orthorhombic BiGaSe$_3$ [Ama2] by ML-r²SCAN+SOC => spin-splitting parameter α of the conduction band 0.6542 eV Å
orthorhombic Ni$_6$SnBi$_2$ [Immm] by ML-r²SCAN+rVV10 => N(E$_F$) with SOC 0.68 per eV per atom
tetragonal La$_3$Y$_5$TiSe$_{10}$ [P4mm] by ML-r²SCAN+rVV10 => reflectivity for light of wavelength 550 nm 15.6 %
Lu3Pd4Sn4 [I-43m] by ML-DFT-r2SCAN => V/N 21.8 A^3/atom
tetragonal Sr$_2$IrAu$_3$Ge$_4$ [P$\bar{4}$m2] by ML-DFT-r2SCAN => λ at the reflectance dip 439 nm
hexagonal SrCo$_4$Cu$_5$Ge$_2$ [P$\bar{6}$m2] by ML-DFT-r2SCAN => crystal density 7.83 g/cm^3
tetragonal LaPtAuPd$_2$ [P4/nmm] by ML-DFT-r2SCAN => energy of the lowest plasmon mode 10.3 eV
SnAs2PbSe2S8 [Pmc21], at 300 K by ML-DFT-r2SCAN => median τ$_{ph}$ (heat carriers) 5.2 ps